non-crystalline HfO2-TiO2-ZrO2 (41 mol% TiO2 and 17 mol% ZrO2, balance HfO2) by ML-r2SCAN+rVV10 (remark: a learned potential made the glass) -> mass density ρm 6.63 g cm⁻³
amorphous Si89Hf11 oxide by ML-r2SCAN+rVV10 (remark: a learned potential made the glass) -> mass density ρm 2.83 g cm⁻³
non-crystalline ZnO-Al2O3-B2O3 (20.3 mol% Al2O3 and 19.6 mol% B2O3, balance ZnO) by ML-r2SCAN+rVV10 (remark: a learned potential made the glass) -> mass density ρm 3.80 g cm⁻³
non-crystalline Al2O3-B2O3-Na2O-TiO2 (23.8 mol% B2O3, 9.5 mol% Na2O and 9.5 mol% TiO2, balance Al2O3) by ML-r2SCAN+rVV10 (remark: a learned potential made the glass) -> mass density ρm 2.76 g cm⁻³
non-crystalline P2O5-ZrO2-TiO2 (31.2 mol% ZrO2 and 12.5 mol% TiO2, balance P2O5) by ML-r2SCAN+rVV10 (remark: a learned potential made the glass) -> mass density ρm 3.09 g cm⁻³
non-crystalline Ge48Se44Te8 by ML-r2SCAN+rVV10 (remark: a learned potential made the glass) -> mass density ρm 4.86 g cm⁻³
non-crystalline La2O3-B2O3 (40 mol% B2O3, balance La2O3) by ML-r2SCAN+rVV10 (remark: a learned potential made the glass) -> mass density ρm 5.26 g cm⁻³
non-crystalline In2O3-Al2O3-Ga2O3-ZnO (29.7 mol% In2O3, 20.3 mol% Al2O3 and 19.5 mol% Ga2O3, balance ZnO) by ML-r2SCAN+rVV10 (remark: a learned potential made the glass) -> mass density ρm 5.44 g cm⁻³
non-crystalline Al2O3-SrO-SiO2 (34.6 mol% SiO2 and 23.5 mol% Al2O3, balance SrO) by ML-r2SCAN+rVV10 (remark: a learned potential made the glass) -> mass density ρm 3.37 g cm⁻³
amorphous Sr48Fe38Ti14 oxide by ML-r2SCAN+rVV10 (remark: a learned potential made the glass) -> mass density ρm 4.52 g cm⁻³
amorphous Ge7Se62Te31 by ML-r2SCAN+rVV10 (remark: a learned potential made the glass) -> mass density ρm 4.80 g cm⁻³
amorphous Zr59Ca27La14 oxide by ML-r2SCAN+rVV10 (remark: a learned potential made the glass) -> mass density ρm 4.96 g cm⁻³